Machine-learning estimates, not calculations

Formula & Method & Remark & Result \\
\hline
antifluorite Rh₂P(100) grown on tetragonal CuBSe₂(101) & estimated r²SCAN+rVV10 & this method failed a lab check: work of separation & work per unit area to separate the interface into two free surfaces 2.2 J m⁻² \\
Pnnm PtGe2(110) on I4/mcm Ta2B(211) & estimated r²SCAN+rVV10 & - & work per unit area to separate the interface into two free surfaces 3 J m⁻² \\
cubic PbSe(111) grown on hexagonal Si₃N₄(0001) & estimated r²SCAN+rVV10 & - & work per unit area to separate the interface into two free surfaces 1.3 J m⁻² \\
cubic LaRu₂(111) grown on cubic C(111) & estimated r²SCAN+rVV10 & this method failed a lab check: work of separation & work per unit area to separate the interface into two free surfaces 4.4 J m⁻² \\
cubic VH₂(110) grown on cubic HfO₂(111) & estimated r²SCAN+rVV10 & this method failed a lab check: work of separation & work per unit area to separate the interface into two free surfaces 1.7 J m⁻² \\
cubic Pd₃Sn(111) grown on tetragonal TiAl(110) & estimated r²SCAN+rVV10 & - & work per unit area to separate the interface into two free surfaces 3.2 J m⁻² \\
Pm-3m TbMg(110) on Pm-3m FeNi3(100) & estimated r²SCAN+rVV10 & - & work per unit area to separate the interface into two free surfaces 3.3 J m⁻² \\
Ca(001) on Ni2Si(100) (Co2Si structure) & estimated r²SCAN+rVV10 & this method has passed no lab check, and failed one on pairs that react & reversible work per unit area to separate the interface into two free surfaces 2.5 J m⁻² \\
I4/mcm TiSb2(101) on P63/mmc Ti2InN(10-10) & estimated r²SCAN+rVV10 & - & work per unit area to separate the interface into two free surfaces 1.4 J m⁻² \\
hexagonal Ta₄AlC₃(0001) grown on orthorhombic Y₃Ge₅(011) & estimated r²SCAN+rVV10 & - & work per unit area to separate the interface into two free surfaces 3.6 J m⁻² \\
cubic Mg₃NF₃(100) grown on cubic GaAs(100) & estimated r²SCAN+rVV10 & - & work per unit area to separate the interface into two free surfaces 1.1 J m⁻² \\
cubic TaIr₃(100) grown on cubic NiAl(110) & estimated r²SCAN+rVV10 & - & work per unit area to separate the interface into two free surfaces 4.8 J m⁻² \\
Fd-3m ZrW2(110) on P63/mmc Sr(0001) & estimated r²SCAN+rVV10 & - & work per unit area to separate the interface into two free surfaces 2.3 J m⁻² \\
Im-3m Nb(100) on I41md NbP(103) & estimated r²SCAN+rVV10 & - & work per unit area to separate the interface into two free surfaces 4 J m⁻² \\
CrB-type NiB(010) grown on hexagonal Pt₂Ge(101̄1) & estimated r²SCAN+rVV10 & - & work per unit area to separate the interface into two free surfaces 3.2 J m⁻² \\
tetragonal Fe₂B(101) grown on hexagonal Pd₂Si(101̄0) & estimated r²SCAN+rVV10 & - & work per unit area to separate the interface into two free surfaces 3.5 J m⁻² \\
monoclinic CuAl(112̄) grown on tetragonal CdZnTe₂(112) [zincblende (110)] & estimated r²SCAN+rVV10 & this method failed a lab check: work of separation & work per unit area to separate the interface into two free surfaces 1 J m⁻² \\
Cu3Au(111) on GaPO4(01−12) (berlinite structure) & estimated r²SCAN+rVV10 & this method failed a lab check: a work of adhesion's change between two substrates & reversible work per unit area to separate the interface into two free surfaces 1 J m⁻² \\
Sr(111)/V₂O₅(001) & estimated r²SCAN+rVV10 & this method failed a lab check: a work of adhesion's change between two substrates & reversible work per unit area to separate the interface into two free surfaces 3.1 J m⁻² \\
hexagonal Ru(101̄0) grown on fcc Au(110) & estimated r²SCAN+rVV10 & - & work per unit area to separate the interface into two free surfaces 3.3 J m⁻² \\
hexagonal Be(101̄1) grown on hexagonal Ta₃AlC₂(0001) & estimated r²SCAN+rVV10 & - & work per unit area to separate the interface into two free surfaces 4.7 J m⁻² \\
Pm-3m TmAu(110) on P4132 Ta3Al2C(110) & estimated r²SCAN+rVV10 & - & work per unit area to separate the interface into two free surfaces 3.1 J m⁻² \\
Pmmn Cu3Ge(100) on P-4m2 AlGaAs2(100) [zincblende (110)] & estimated r²SCAN+rVV10 & this method failed a lab check: work of separation & work per unit area to separate the interface into two free surfaces 1.2 J m⁻² \\
C15 LuIr₂(100) grown on tetragonal Nb₃Si(100) & estimated r²SCAN+rVV10 & - & work per unit area to separate the interface into two free surfaces 5 J m⁻² \\